Surrogate-model predictions

ML-r2SCAN+rVV10 run on monoclinic CoGe(100) on tetragonal TeO2(100) (remark: this method failed a lab check: work of separation) finished: W_sep = 1.15 J m⁻²